Estimates, from a fitted model

# ML-estimated Debye θ [K]; ML-estimated average atomic volume [Å³ per atom]; ML-estimated ΔH_f [eV/atom]; ML-estimated melting point [K]
RbBaLiP2O7 | 340, 15.0, -2.86, 1300
sodium barium indium nitride (Na₃Ba₈In₄N₅) | 190, 28, -0.55, 1000
Fe₁₀Sr₃Se₆O₉ | 300, 17.0, -1.49, 1500
intermetallic KBi | 130, 39, -0.44, 820
lithium cobalt nitride (LiCoN) | 440, 11.1, -0.35, 1300
potassium cobalt phosphide (KCoP) | 270, 23, -0.52, 1100
Ce3TlN | 220, 25, -0.95, 1700
intermetallic Li₃YBi₂ (space group P3̄m1) | 250, 22, -0.76, 1300
NdSc₃Co₄O₁₂ | 600, 9.8, -2.60, 2000
Mo₃.₀₆P₁.₉₄Si₃ | 590, 14.2, -0.51, 2000
cesium thallium bromide (Cs₀.₁₅Tl₀.₈₅Br) (space group Pm3̄m) | 110, 35, -1.07, 700
aluminum cobalt phosphide (Al₃Co₆P₇) | 530, 12.9, -0.61, 1500
Sr2Ir2O7 | 370, 12.7, -1.81, 1700
Ge₁₂PPt₄ | 240, 18.0, -0.27, 1000
CaMnTi₂O₆ | 600, 11.0, -3.13, 1800
lanthanum zirconium arsenide (La₃ZrAs₅) | 270, 24, -1.47, 2000
barium aluminum selenide (BaAl₂Se₄) | 230, 28, -1.56, 1500
Ba0.07K0.93SbO3 | 390, 15.5, -1.92, 1600
CuMn₂Cd₂As₂S₂ | 210, 21, -0.48, 1200
Cu3In2 | 270, 16.2, -0.04, 880
CoCa₂SbO₆ | 530, 11.3, -2.37, 2000
BaBe2Sn2 | 300, 23, -0.31, 1300
iron phosphide (FeP₃) | 660, 13.9, -0.41, 1500
CeTaGe3 | 280, 19.8, -0.65, 1800